| formula | functional | remark | work of separation [J/m²] |
|---|---|---|---|
| hexagonal lead iodide (0001) [4H polytype]/monoclinic zirconium triselenide (001) stack | ML-r2SCAN+rVV10 | this method failed a lab check | 0.2 |